Machine-learning estimates, not calculations

Q: What does ML-estimated r2SCAN+rVV10 give for hexagonal VB2(10-12)/tetragonal GeO2(100) (remark: this method failed a lab check: work of separation)?
A: The W_sep is 1.92 J m⁻².

Q: What does ML-estimated r2SCAN+rVV10 give for trigonal IrGe4(0001)/cubic TmMg(110)?
A: The W_sep is 2.98 J m⁻².

Task: estimate the ML-estimated r2SCAN+rVV10 result for tetragonal TiH2(112)/trigonal SrMg2N2(0001) (remark: this method failed a lab check: work of separation).
Answer: W_sep 2.01 J m⁻²

Q: What does ML-estimated r2SCAN+rVV10 give for rutile CoF2(100)/rhombohedral KLuS2(10-11)?
A: The W_sep is 0.9 J m⁻².

Q: What does ML-estimated r2SCAN+rVV10 give for B2 PrMg(110)/trigonal ZrS2(0001) (remark: this method failed a lab check: work of separation)?
A: The W_sep is 1.74 J m⁻².

Task: estimate the ML-estimated r2SCAN+rVV10 result for bcc V(100)/rhombohedral LaAlO3(01-12) (remark: this method failed a lab check: work of separation).
Answer: W_sep 1.7 J m⁻²

Task: estimate the ML-estimated r2SCAN+rVV10 result for fcc Ni(100)/tetragonal TiSb2(110).
Answer: W_sep 3.35 J m⁻²

Task: estimate the ML-estimated r2SCAN+rVV10 result for B20 PdGa(111)/trigonal InSiTe3(0001) (remark: this method failed a lab check: work of separation).
Answer: W_sep 1.33 J m⁻²

Task: estimate the ML-estimated r2SCAN+rVV10 result for B2 TiRe(111)/cubic InP(111)B (remark: this method failed a lab check: work of separation).
Answer: W_sep 4.85 J m⁻²

Task: estimate the ML-estimated r2SCAN+rVV10 result for Heusler Co2FeSi(110)/orthorhombic V2MoO8(010) (remark: this method failed a lab check: work of separation).
Answer: W_sep 2.55 J m⁻²

Q: What does ML-estimated r2SCAN+rVV10 give for I4/mcm W5Si3(100) on Fm-3m CdO(100) (remark: this method failed a lab check: work of separation)?
A: The W_sep is 2.48 J m⁻².

Q: What does ML-estimated r2SCAN+rVV10 give for orthorhombic ZrSi(010)/bcc V(100)?
A: The W_sep is 3.68 J m⁻².

Q: What does ML-estimated r2SCAN+rVV10 give for hexagonal YCu5(10-10)/rhombohedral BaGeF6(11-20) (remark: this method failed a lab check: work of separation)?
A: The W_sep is 0.73 J m⁻².

Q: What does ML-estimated r2SCAN+rVV10 give for tetragonal NbP(001)/monoclinic NbAs2(20-1)?
A: The W_sep is 3.6 J m⁻².

Task: estimate the ML-estimated r2SCAN+rVV10 result for P-3m1 Nd2O3(01-11) on F-43m ZnS(111)A.
Answer: W_sep 1.07 J m⁻²

Q: What does ML-estimated r2SCAN+rVV10 give for hexagonal Zn(0001)/tetragonal TiSb2(101)?
A: The W_sep is 1.14 J m⁻².

Task: estimate the ML-estimated r2SCAN+rVV10 result for the Li(110)/TiSi2(111) (C49 type) interface (remark: this method has passed no lab check, and failed one on pairs that react).
Answer: W_sep 1.94 J m⁻²

Task: estimate the ML-estimated r2SCAN+rVV10 result for cubic LaPt2(100)/hexagonal MoN(10-10).
Answer: W_sep 2.87 J m⁻²

Q: What does ML-estimated r2SCAN+rVV10 give for P4/mmm Sr2Nb5O9(001) on F-43m GaSb(100) (remark: this method failed a lab check: work of separation)?
A: The W_sep is 1.13 J m⁻².

Task: estimate the ML-estimated r2SCAN+rVV10 result for orthorhombic Zr3AlN(010)/orthorhombic W2C(101).
Answer: W_sep 4.93 J m⁻²

Task: estimate the ML-estimated r2SCAN+rVV10 result for tetragonal CrO2(100)/trigonal CaCd2Sb2(10-11) (remark: this method failed a lab check: work of separation).
Answer: W_sep 1.16 J m⁻²

Q: What does ML-estimated r2SCAN+rVV10 give for cubic Si(100)/zircon-type NbBO4(110)?
A: The W_sep is 1.31 J m⁻².

Q: What does ML-estimated r2SCAN+rVV10 give for Pm-3m VIr3(111) on F-43m InSb(111)A (remark: this method failed a lab check: work of separation)?
A: The W_sep is 2.51 J m⁻².

Q: What does ML-estimated r2SCAN+rVV10 give for MAX-phase Zr2InN(0001)/rhombohedral Ba2NF(0001) (remark: this method failed a lab check: work of separation)?
A: The W_sep is 1.34 J m⁻².

Q: What does ML-estimated r2SCAN+rVV10 give for trigonal MgCl2(0001)/orthorhombic V2MoO8(010)?
A: The W_sep is 0.18 J m⁻².

Task: estimate the ML-estimated r2SCAN+rVV10 result for hexagonal TaSi2(10-11)/orthorhombic GeSe(100) (remark: this method failed a lab check: work of separation).
Answer: W_sep 1.06 J m⁻²

Task: estimate the ML-estimated r2SCAN+rVV10 result for tetragonal Ti5Te4(110)/rhombohedral BaGeF6(10-10) (remark: this method failed a lab check: work of separation).
Answer: W_sep 0.41 J m⁻²

Task: estimate the ML-estimated r2SCAN+rVV10 result for Pm-3n Nb3Ge(100) on P63mc MoN(10-10).
Answer: W_sep 3.54 J m⁻²

Task: estimate the ML-estimated r2SCAN+rVV10 result for bcc V(110)/hexagonal NbSi2(0001).
Answer: W_sep 5.35 J m⁻²

Task: estimate the ML-estimated r2SCAN+rVV10 result for the Al3Sc(111)/caesium chloride-type RuSi(110) interface (remark: this method has passed no lab check, and failed one on pairs that react).
Answer: W_sep 2.98 J m⁻²

Task: estimate the ML-estimated r2SCAN+rVV10 result for fcc Pt(111)/cubic LaZn(110).
Answer: W_sep 4.2 J m⁻²

Task: estimate the ML-estimated r2SCAN+rVV10 result for the Ce(001)/rutile-type MgF2(100) interface (remark: this method failed a lab check: a work of adhesion's change between two substrates).
Answer: W_sep 0.59 J m⁻²